Machine-learning estimates for known or invented materials (not first-principles results).

When ML WS₂ on a MoSi₂(110) electrode is calculated with ML-r2SCAN+rVV10 with HSE06 band edges (remark: this method failed a lab check), the Schottky barrier to the conduction band is 0.47 eV. When the thorium selenide ThSe₂ [P2₁/c] is calculated with ML-r²SCAN, the bulk elastic modulus is 80 GPa. When a Zr₃Ga gate electrode on a-HfO₂ is calculated with ML-r²SCAN (remark: a learned potential made the glass; this method failed a lab check), the Φm,eff is 3.51 eV. We ran ML-PBEsol on the ruthenium niobium oxide Ru₂Nb₃O₁₀ [Pna2₁] and found that its elastic shear modulus is 86 GPa.